Output of a DFT surrogate for real and hypothetical materials (not calculations)

crystal	functional	interface energy [J/m²]
Zr3Ir/SiGe(110)	ML-r²SCAN	-0.3
lead/gallium antimonide (001)	ML-r²SCAN	0.4